ML-HSE06 hybrid DFT predicts that CaRh<sub>2</sub>O<sub>4</sub> (P1) has a predicted band gap of 2.55 eV.
ML-r2SCAN meta-GGA gives the AlGaAs<sub>2</sub>(110)/Au<sub>5</sub>Sn interface an interface energy of 0.41 J/m².
ML-r2SCAN on a learned potential's paths predicts that calcium vacancy migration in Ca<sub>3</sub>Si<sub>2</sub> (P4/mbm) (path: the easiest) has a migration barrier of 0.56 eV.
ML-HSE06 hybrid DFT gives a substitutional neodymium impurity at the molybdenum site in MoS<sub>2</sub> (molybdenum disulfide) (P6<sub>3</sub>/mmc) (remark: further charges may be stable; 4f levels left out) a transition level above valence band (0/-1) of 0.21 eV.
ML-r2SCAN meta-GGA predicts that Cu alloyed with Ca (T = 800 K) has a free energy of segregation to grain boundaries of -1.33 eV.
ML-r2SCAN meta-GGA gives the (001) surface of TmSc3Cr3HO10 (P1) (remark: 4f levels left out) an ionization potential of 4.24 eV.
ML-r2SCAN meta-GGA gives amorphous Sc64K22Si14 oxide (remark: a learned potential made the glass) a static dielectric constant of 13.5.
ML-r2SCAN meta-GGA gives Hg(NO<sub>3</sub>)<sub>2</sub> (C2/m) (T/K = 300) an isotopically pure lattice thermal conductivity of 1.27 W/(m K).